Estimated by a model fitted to DFT

1. cubic LaSn₃(110) grown on cubic RhSi(110): ML-r2SCAN+rVV10 work of separation (WoS) 2.18 J/m^2
2. tetragonal NaMgAs(001) grown on rhombohedral RbNdS₂(10-14): ML-r2SCAN+rVV10 work of separation (WoS) 0.68 J/m^2
3. Fm-3m ScSb(100) on Pmna PdP2O6(010): ML-r2SCAN+rVV10 (remark: this method failed a lab check: work of separation) work of separation (WoS) 1.11 J/m^2
4. B2 YAg(100) grown on monoclinic InNbO₄(110): ML-r2SCAN+rVV10 (remark: this method failed a lab check: work of separation) work of separation (WoS) 3.29 J/m^2
5. bcc Nb(100) grown on hexagonal CdSe(11-20): ML-r2SCAN+rVV10 (remark: this method failed a lab check: work of separation) work of separation (WoS) 2.31 J/m^2
6. hexagonal TaSi₂(10-10) grown on orthorhombic Nb₂B₃(010): ML-r2SCAN+rVV10 work of separation (WoS) 3.97 J/m^2
7. MAX-phase Zr₂InN(0001) grown on tetragonal WSi₂(101): ML-r2SCAN+rVV10 work of separation (WoS) 4.22 J/m^2
8. orthorhombic RuP₂(010) grown on rhombohedral B₆P(01-12): ML-r2SCAN+rVV10 work of separation (WoS) 4.1 J/m^2
9. Pa-3 CuS2(110) on Pnma Sb2Se3(100): ML-r2SCAN+rVV10 (remark: this method failed a lab check: work of separation) work of separation (WoS) 0.41 J/m^2
10. orthorhombic Pd₃Te₂(110) grown on rhombohedral NaYS₂(0001): ML-r2SCAN+rVV10 (remark: this method failed a lab check: work of separation) work of separation (WoS) 0.6 J/m^2
11. R-3m B(11-20) on P3121 Te(10-10): ML-r2SCAN+rVV10 work of separation (WoS) 1.76 J/m^2
12. Al(001)/LiGaO₂(010): ML-r2SCAN+rVV10 (remark: this method failed a lab check: a work of adhesion's change between two substrates) interfacial cleavage energy 1.74 J/m^2
13. WC-type ZrTe(11-20) grown on hexagonal Sc₅Si₃(0001): ML-r2SCAN+rVV10 work of separation (WoS) 2.05 J/m^2
14. Pnna BiNbO4(010) on F-43m GaP(110): ML-r2SCAN+rVV10 work of separation (WoS) 0.43 J/m^2
15. trigonal Te(10-10) grown on tetragonal Rb₂HgO₂(001): ML-r2SCAN+rVV10 work of separation (WoS) 0.23 J/m^2
16. P6/mmm LaGa2(0001) on Pbca ZnAs(100): ML-r2SCAN+rVV10 (remark: this method failed a lab check: work of separation) work of separation (WoS) 2.31 J/m^2
17. half-Heusler DyNiSb(110) grown on cubic K₂O(110): ML-r2SCAN+rVV10 work of separation (WoS) 1.82 J/m^2
18. pyrite-type RuSe₂(100) grown on cubic CrN(100): ML-r2SCAN+rVV10 work of separation (WoS) 0.97 J/m^2
19. rhombohedral HgIn(10-14) grown on cubic Si(110): ML-r2SCAN+rVV10 (remark: this method failed a lab check: work of separation) work of separation (WoS) 1.76 J/m^2
20. pyrite-type CuS₂(100) grown on fcc Pt(100): ML-r2SCAN+rVV10 work of separation (WoS) 2.15 J/m^2
21. orthorhombic CaCl₂(110) grown on cubic GaSb(110): ML-r2SCAN+rVV10 work of separation (WoS) 0.28 J/m^2
22. pyrite-type PdSb₂(100) grown on rhombohedral As(0001): ML-r2SCAN+rVV10 work of separation (WoS) 0.44 J/m^2
23. Sr(111)/B-terminated MgB₂(10−14): ML-r2SCAN+rVV10 (remark: this method has passed no lab check, and failed one on pairs that react) interfacial cleavage energy 1.75 J/m^2
24. tetragonal MoSi₂(101) grown on hexagonal CrSb(10-10): ML-r2SCAN+rVV10 work of separation (WoS) 2.01 J/m^2